Within ML-HSE06, the (100) face of tetragonal Ga₂FeS₄ (P4̄2m) (from the bulk band edges) is found to have an ionisation energy of 6.8 eV.

The (11-20) surface of LaSbSiO6 (P-6c2) (from the bulk band edges) was studied in ML-HSE06, where its ionisation energy equals 8.6 eV.

The (001) face of tetragonal BaO₂ (I4/mmm) (from the bulk band edges) was studied in ML-HSE06, where its ionisation energy equals 5.4 eV.

Within ML-r2SCAN+rVV10, the (011) face of orthorhombic InAu₂Cs₂S₄ (Fddd) (from the bulk band edges) is found to have an ionisation energy of 4.5 eV.

The (311) surface of P2O5 (C2/m) (from the bulk band edges) was studied in ML-r²SCAN, where its ionisation energy equals 10.2 eV.

Within ML-r2SCAN+rVV10, the (012) face of orthorhombic AgCs₂I₃ (Pnma) (from the bulk band edges) is found to have an ionisation energy of 5.2 eV.

Within ML-HSE06, the (100) face of orthorhombic PaBaTlO₄ (Pnma) (from the bulk band edges) is found to have an ionisation energy of 5.3 eV.

Within ML-r²SCAN, the (001) face of monoclinic Zn₂Si₂SbAs₃ (C2) (from the bulk band edges) is found to have an ionisation energy of 4.7 eV.

The (110) face of orthorhombic Sc₃TmO₆ (Ibca) (from the bulk band edges) was studied in ML-HSE06 (remark: 4f levels left out), where its ionisation energy equals 6.6 eV.

Within ML-r²SCAN, the (101) surface of Ag3MgHP2O8 (P-1) (from the bulk band edges) is found to have an ionisation energy of 6.0 eV.

The (110) surface of LiCdVO4 (Cmcm) (from the bulk band edges) was studied in ML-HSE06, where its ionisation energy equals 7.6 eV.

Within ML-r²SCAN, the (210) surface of MgBe5ZnGeN6 (P21) (from the bulk band edges) is found to have an ionisation energy of 5.3 eV.

The (001) face of monoclinic Ag₃Mg₂O₆As (Cm) (from the bulk band edges) was studied in ML-r²SCAN, where its ionisation energy equals 4.8 eV.

The (110) face of orthorhombic Rb₂As₂P (Fmmm) (from the bulk band edges) was studied in ML-r2SCAN+rVV10, where its ionisation energy equals 2.8 eV.

The (001) surface of Ag2HgSnTe2S2 (C2) (from the bulk band edges) was studied in ML-r2SCAN+rVV10, where its ionisation energy equals 5.3 eV.

The (010) face of monoclinic Ti₅Ca₄Si₄O₂₂ (C2/m) (from the bulk band edges) was studied in ML-r²SCAN, where its ionisation energy equals 7.6 eV.

The (110) face of monoclinic PdCo₂Rb₂S₄ (C2/m) (from the bulk band edges) was studied in ML-HSE06, where its ionisation energy equals 4.6 eV.

Within ML-HSE06, the (101) face of tetragonal MnTiO₄ (I4₁/a) (from the bulk band edges) is found to have an ionisation energy of 8.1 eV.

Within ML-HSE06, the (011) face of orthorhombic AuLaBaTe₂S (Cmcm) (from the bulk band edges) is found to have an ionisation energy of 5.5 eV.

Within ML-HSE06, the (001) face of orthorhombic CuCsPo₃Se (P2₁2₁2₁) (from the bulk band edges) is found to have an ionisation energy of 4.1 eV.

The (110) face of cubic Mo₃Gd₂O₁₂ (P2₁3) (from the bulk band edges) was studied in ML-r²SCAN, where its ionisation energy equals 9.0 eV.

Within ML-r2SCAN+rVV10, the (101) surface of ZrTiRh2Bi2 (Pm) (from the bulk band edges) is found to have an ionisation energy of 4.2 eV.

The (010) surface of Cs2Ti2O5 (C2/m) (from the bulk band edges) was studied in ML-r2SCAN+U, where its ionisation energy equals 4.4 eV.

Within ML-HSE06, the (1-11) surface of K2V2Ge2Se3S5 (P-1) (from the bulk band edges) is found to have an ionisation energy of 5.7 eV.